# Neural-network predictions

We ran ML-r2SCAN+rVV10 on a-Ge-Te (14 at.% Te, balance Ge) (remark: a learned potential made the glass) and found that its mass density is 5.37 g cm⁻³.
We ran ML-r²SCAN on a dilute Al impurity in La (P6_3/mmc, hexagonal) and found that its dissolution energy from the elemental solute is -0.65 eV.
When TiTeO4 (Pna2_1, orthorhombic) is calculated with ML-r²SCAN, the formation energy per atom is -2.19 eV atom⁻¹.
When the Sr self-interstitial in Sr6OTe5 (C2/m, monoclinic) (in the growth that favours it most) is calculated with ML-r2SCAN+rVV10 with HSE06 band edges (remark: further charges may be stable), the formation energy with the Fermi level at midgap is 1.19 eV.
When Sc3V6Bi3Pb2O26 (P1) is calculated with ML-HSE06 with spin-orbit coupling where it matters, averaged at 300 K, the HSE06 mean hole effective mass mh* is 4.0 mₑ.
We ran ML-r2SCAN with HSE06 band edges on La5Si3 on GaN(0001) (remark: this method failed a lab check) and found that its barrier height ΦBn is 0.42 eV.
We ran ML-r2SCAN+rVV10 with HSE06 band edges on Fm-3m Al(111) on Fm-3m RbH(100) (remark: this method failed a lab check) and found that its barrier height ΦBn is 1.25 eV.
We ran ML-r²SCAN on LaAu2GaAl (P4/nmm, tetragonal) and found that its formation energy per atom is -0.80 eV atom⁻¹.
We ran an ML model of the study of a defect (r2SCAN, against HSE06's band edges, with one trapped carrier's self-interaction removed) on Al incorporated on the Os sublattice in CaOs2O6 (P4_2/mnm, tetragonal) (remark: further charges may be stable) and found that its formation energy of the defect with the Fermi level at mid-gap, under growth conditions that favour it is 1.41 eV.
We ran ML-HSE06 with spin–orbit coupling on the In0.4375Ga0.5625As/In0.875Ga0.125As heterojunction on a (001) In0.1875Al0.8125Sb substrate (remark: this method failed a lab check) and found that its CBM of In0.875Ga0.125As relative to In0.4375Ga0.5625As is -0.04 eV.
We ran ML-HSE06+D3 on Ra2AsI (I-42d, tetragonal) and found that its estimated bandgap is 1.66 eV.
When Ca23MgHf4O32 (Amm2, orthorhombic) is calculated with ML-r2SCAN0, the formation energy per atom is -3.33 eV atom⁻¹.
When MgPdIn (C2/m, monoclinic) is calculated with ML-r²SCAN, the formation energy per atom is -0.53 eV atom⁻¹.
We ran ML-HSE06 on the (011) surface of Ba2TiO4 (P1) (from the bulk band edges) and found that its ionization potential is 5.52 eV.
When the (112) facet of ZnBeSe2 (P-4m2, tetragonal) is calculated with an ML model of the study of adsorption in HSE06 (starting from r2SCAN+rVV10's structures), the energy of oxygen adsorption with the Heyd–Scuseria–Ernzerhof (HSE06) functional is 1.42 eV.
When Nb5Tl2I2 (P4/mmm, tetragonal) is calculated with ML-r2SCAN+rVV10, the bulk modulus K is 54 GPa.
When tetragonal ScVO4(101) deposited on cubic TiCoSb(110) is calculated with ML-r2SCAN+rVV10 with HSE06 band edges, the VBM of ScVO4 relative to TiCoSb is -3.41 eV.
When SrRu2O4 (P2_1/m, monoclinic) is calculated with ML-r2SCANh, the estimated bandgap is 1.29 eV.
When ScFeIr2 (Fm-3m) is calculated with ML-r2SCAN, quasi-harmonic to first order, the mean linear thermal expansion coefficient at 300 K from r2SCAN is 8.0 ppm/K.
We ran ML-r²SCAN on SrYSi11Pd3 (P4mm) and found that its formation energy per atom is -0.33 eV atom⁻¹.
When a bilayer of HfCl2 is calculated with ML-r2SCAN+rVV10 (remark: this method failed a lab check), the W_sep is 0.256 J/m2.
When TlAgI2 (P4/mmm, tetragonal) is calculated with ML-r²SCAN, the r2SCAN high-frequency relative permittivity is 6.71.
When amorphous Si82B18 oxynitride with 73% N is calculated with ML-r2SCAN+rVV10 (remark: a learned potential made the glass), the E-modulus is 199 GPa.
When the (001) surface of CaLa2Au3 (P4/mmm) is calculated with ML-r²SCAN, the electron work function is 3.11 eV.